Surrogate-model predictions

{"compound": "tetragonal CaHBr(001)/cubic NaCl(100)", "method": "ML-r2SCAN+rVV10", "work of separation [J/m2]": 0.34}
{"compound": "orthorhombic Y4C5(010)/orthorhombic Ti2Se(100)", "method": "ML-r2SCAN+rVV10", "work of separation [J/m2]": 2.85}
{"compound": "hexagonal Be(0001)/trigonal ZrTe2(0001)", "method": "ML-r2SCAN+rVV10", "work of separation [J/m2]": 0.39}
{"compound": "P63mc CdS(10-10) on Pnma Cs2S(101)", "method": "ML-r2SCAN+rVV10", "work of separation [J/m2]": 0.49}
{"compound": "orthorhombic Gd3GaO6(110)/cubic K3OI(110)", "method": "ML-r2SCAN+rVV10", "work of separation [J/m2]": 1.13}
{"compound": "La(111)–niobium monoxide-type NbO(110) interface", "method": "ML-r2SCAN+rVV10", "remark": "this method has passed no lab check, and failed one on pairs that react", "work of separation [J/m2]": 3}
{"compound": "cubic RbCaF3(110)/rhombohedral B6As(10-11)", "method": "ML-r2SCAN+rVV10", "work of separation [J/m2]": 1.32}
{"compound": "AgMg(110) on AlN(10−10) (wurtzite structure)", "method": "ML-r2SCAN+rVV10", "remark": "this method failed its lab check", "work of separation [J/m2]": 1.76}
{"compound": "TiN(001)–rhenium diboride-type ReB2(10−10) interface", "method": "ML-r2SCAN+rVV10", "remark": "this method has passed no lab check, and failed one on pairs that react", "work of separation [J/m2]": 2.49}
{"compound": "tetragonal CoGa3(111)/cubic InAs(111)A", "method": "ML-r2SCAN+rVV10", "remark": "this method failed a lab check: work of separation", "work of separation [J/m2]": 1.68}
{"compound": "hexagonal LaZn5(0001)/tetragonal PaAs2(001)", "method": "ML-r2SCAN+rVV10", "work of separation [J/m2]": 1.6}
{"compound": "cubic LaRh2(111)/cubic Ar(111)", "method": "ML-r2SCAN+rVV10", "remark": "this method failed a lab check: work of separation", "work of separation [J/m2]": 0.12}
{"compound": "tetragonal NbP(001)/hexagonal PrBr3(10-10)", "method": "ML-r2SCAN+rVV10", "remark": "this method failed a lab check: work of separation", "work of separation [J/m2]": 1.06}
{"compound": "rhombohedral CuAlO2(01-12)/orthorhombic LaYO3(100)", "method": "ML-r2SCAN+rVV10", "work of separation [J/m2]": 1.61}
{"compound": "tetragonal TaNi2(112)/cubic HfPdSn(100)", "method": "ML-r2SCAN+rVV10", "remark": "this method failed a lab check: work of separation", "work of separation [J/m2]": 3.84}
{"compound": "Fm-3m GeTe(100) on Ima2 Ba2In2O5(100)", "method": "ML-r2SCAN+rVV10", "work of separation [J/m2]": 1.57}